# Properties predicted by machine learning (not calculations)

We ran ML-r2SCAN shifted to the HSE06 gap on RbAg2VO4 [I-42m] and found that its real refractive index (589 nm) is 2.12.
We ran ML-r2SCAN meta-GGA on rhombohedral DyTi18Al3Ga16Au [R-3m] and found that its imaginary part of the dielectric constant due to interband transitions at 1.25 eV is 30.0.
When rhombohedral Sc4MnPd2S [R-3m] is calculated with ML-r2SCAN meta-GGA, the imaginary part of the dielectric constant due to interband transitions at 1 eV is 26.3.
When monoclinic MnNb2O6 [C2/m] (at 300 K) is calculated with ML-r2SCAN+U, the four-phonon scattering as a percentage of all scattering of heat-carrying phonons is 9.5.